These calculated values have been blurred a little, so none is exact

| compound | symmetry | system | functional | remark | result |
|---|---|---|---|---|---|
| monoclinic HfO2 | P21/c | Mg on Hf's site next to Ta on Hf's site | approximate HSE06 | - | binding energy (positive if they attract) (Mg_Hf(-2) + Ta_Hf(+1) → Mg_Hf–Ta_Hf(-1)) 0.73 eV |
| wurtzite ZnO | P63mc | Al on Zn's site next to a vacancy of Zn | approximate HSE06 | - | binding energy (positive if they attract) (Fermi level at mid-gap) 1.37 eV |
| α-quartz SiO2 | - | Ge on Si's site next to interstitial Na | approximate HSE06 | - | energy released by the reaction Ge_Si(0) + Na_i(+1) → Ge_Si–Na_i(+1) -0.25 eV |
| alpha-Al2O3 | R-3c | Hf on Al's site next to a vacancy of Al | approximate HSE06 | v_Al can rearrange into a lower defect | binding energy (positive if they attract) (between neutral defects) 6.67 eV |
| 4H-SiC | - | titanium on the silicon site paired with a missing carbon atom | approximate HSE06 | - | (+2/+1) level measured from the valence band maximum 0.71 eV |
| β-Ga2O3 | - | complex of Li substituting for Ga and Zn at a Ga site | approximate HSE06 | the host may rearrange around Li_Ga–Zn_Ga(+1) | energy lowering upon pairing, Li_Ga(+1) + Zn_Ga(0) → Li_Ga–Zn_Ga(+1) 1.19 eV |
| bulk 2H-WSe2 | - | complex of Mo replacing a W atom and a missing Se atom | approximate HSE06 | - | complex binding energy for total charge -1 0.03 eV |
| beta-Si3N4 | P63/m | complex of O in place of one N atom and Si substituting for N | approximate HSE06 | the host may rearrange around O_N(0) | binding energy (positive if they attract) (O_N(0) + Si_N(-1) → O_N–Si_N(-1)) 0.7 eV |
| wurtzite GaN | - | B_Ga-V_Ga complex | approximate HSE06 | B_Ga–v_Ga can rearrange into a lower defect | charge-conserving binding energy for B_Ga(0) + v_Ga(-2) → B_Ga–v_Ga(-2) 0.35 eV |
| bixbyite In2O3 | - | O-site F with an adjacent O vacancy, q = +1 | approximate r2SCAN | r2SCAN's barrier changed by -0.48 eV from the smaller supercell to the larger, so it may not be converged in the cell's size; The final single points moved r2SCAN's barrier by +0.17 eV, so it depends on the k-points, or on which electronic state a run finds; At the lowest form or the saddle a carrier is only weakly bound, and spreads over much of the supercell | activation energy for migration (in all three dimensions) 1.01 eV |
| monoclinic ZrO2 | P21/c | Cl_O-Ga_Zr complex | approximate HSE06 | - | binding energy (attraction positive) for Cl_O(-1) + Ga_Zr(-1) → Cl_O–Ga_Zr(-2) 1.22 eV |
| cubic Y2O3 | - | N on O's site next to Si on Y's site | approximate HSE06 | - | ε(+1/0) − E_V 1.87 eV |